# Values estimated by a neural network for materials that may not exist (not calculations)

Task: estimate the ML-r²SCAN+rVV10 result for HfSiS/1L-Bi₂Te₃.
Answer: unrelaxed work of adhesion 0.3 J/m2